Machine-learning estimates, not calculations

surrogate HSE06 run on 3C-SiC (F-43m), nearest-neighbour pair of Be at a site normally held by Si and Au substituting for Si finished: binding energy with the Fermi level at mid-gap = 0.3 eV
estimated HSE06 run on 2H-AlN, Zr on Al's site next to interstitial O finished: charge-neutral pair binding energy = 2.38 eV
ML-estimated HSE06 run on Ge, -1 state of interstitially diffusing Cl, diamond-cubic finished: hopping barrier for long-range diffusion = 1.28 eV
ML-estimated HSE06 run on wurtzite GaN, In on Ga's site next to a vacancy of Ga finished: stabilization energy of the pair in In_Ga(0) + v_Ga(-1) → In_Ga–v_Ga(-1) = 0.14 eV
ML-HSE06 run on monoclinic HfO2, Ag in place of one Hf atom next to Sc on the Hf site (remark: shallow levels aren't counted) finished: transition level below conduction band (-2/-3) = 3.65 eV
ML-r2SCAN run on Si (Fd-3m), C on the Si site paired with a Si vacancy [-2], diamond-cubic finished: energy barrier for diffusion (excluding formation) = 2.5 eV